NaYS₂ (sodium yttrium sulfide) (R-3m, No. 166) was studied in ML-r2SCAN meta-GGA, where its combined IR intensity of all vibrational modes equals 1657 km/mol.